Estimates for ideal, clean interfaces

Formula; Method; Remark; Work of separation [J/m²]
CdO (100) [Fm3̄m] on Ag₂SiS₃ (001) [P2₁/c]; ML-r2SCAN+rVV10; -; 0.55
CuGaS₂ (101) [I4̄2d] on Cu₂O (110) [Pn3̄m]; ML-r2SCAN+rVV10; -; 1.25
Pbam Y4C5(010) on P4/mmm FePd(001); ML-r2SCAN+rVV10; -; 3.8
Ni₂Ge (100) [Pnma] on Cs₂ZrCl₆ (100) [Fm3̄m]; ML-r2SCAN+rVV10; this method failed a lab check: work of separation; 0.44
SrSn (010) [Cmcm] on GeF₂ (101) [P2₁2₁2₁]; ML-r2SCAN+rVV10; this method failed a lab check: work of separation; 0.9
Pm-3n V3Si(100) on R-3m Bi(01-12); ML-r2SCAN+rVV10; -; 2.26
P-3m1 MgCl2(0001) on P-4m2 HgCdTe2(112) [zincblende (110)]; ML-r2SCAN+rVV10; -; 0.16
MoP (0001) [P6̄m2] on ZnSe (110) [F4̄3m]; ML-r2SCAN+rVV10; this method failed a lab check: work of separation; 2.58